README: all listed values are machine-learned estimates of what the stated method would give and should not be cited as calculations or measurements. Some random noise has been added.

For reference, the ML-predicted r2SCAN work of adhesion (energy per area to part the interface into relaxed surfaces, leaving the impurity where the energy is lower) for Pt(111)/fluorite-type CeO2(111) with 5.6 H atoms per square nanometre between film and substrate (remark: not checked against measurements) is 0.7 J/m2.
The table lists the ML-predicted r2SCAN+rVV10 relaxed separation work for Sr-ended orthorhombic perovskite-type SrHfO3(101) coated with Rh(111), with 0.38 ML of H at the boundary (remark: this method failed a lab check: a work of adhesion's change between two substrates) as 1.03 J/m2.
ML-predicted HSE06 puts the pairing energy (isolated neutral defects minus neutral pair, positive if bound) for an extra Al atom between lattice sites and substitutional W on the Si site side by side in HfSiO4 at 4.0 eV.
The pair dissociation energy (energy needed to split the neutral pair into isolated neutral defects) obtained with ML-predicted HSE06 for the nearest-neighbour configuration of a substitutional In atom and one Cl atom in an interstitial position in C is 2.97 eV.
This section concerns the W(110)-on-Ti-ended Mn5Si3-type Ti5Si3(0001) interface carrying C at a coverage of 1/2 ML (remark: this method has passed no lab check, and failed one on pairs that react), whose work of adhesion (energy per area to part the interface into relaxed surfaces, leaving the impurity where the energy is lower) in ML-predicted r2SCAN+rVV10 is about 4.1 J/m2.
Note on a single Zn interstitial at the Si(110) face beneath a layer of LaGe (remark: an idealized interface): interface segregation energy (lowest-energy interface site minus semiconductor bulk site) with ML-predicted r2SCAN is -2.92 eV.
Here the relaxed work of separation (cost per unit area of detaching the film, with the impurity on the more favourable face) for α-MoB-type WB(112) covered first with 5.2 atoms/nm² of O and then with Au(001) (remark: this method has passed no lab check, and failed one on pairs that react) is given by ML-predicted r2SCAN+rVV10 as 0.89 J/m².
The predicted interface segregation energy (referenced to the dopant inside the semiconductor, negative if the best interface site attracts it) for Sb substituting for Ge sitting between the Pt film and the Ge(110) surface (remark: an idealized interface), using ML-predicted r2SCAN, is -0.8 eV.
What does ML-predicted HSE06 give for the binding energy (cost of moving the two defects far apart, all species neutral) of the first-neighbour pair formed by substitutional F and Ta substituting for Si in silicon? 2.89 eV.
The table lists the ML-predicted HSE06 pairing energy (isolated neutral defects minus neutral pair, positive if bound) for the nearest-neighbour configuration of Cr on the Si sublattice and the S_N substitutional defect in Si3N4 as 4.9 eV.
Our ML-predicted HSE06 estimate of the binding energy (neutral pair relative to its separate neutral parts, positive if bound) for SiGe, ordered as zinc blende (the real alloy is random) with the vanadium interstitial sitting right next to the S-on-Si substitution is 1.3 eV.
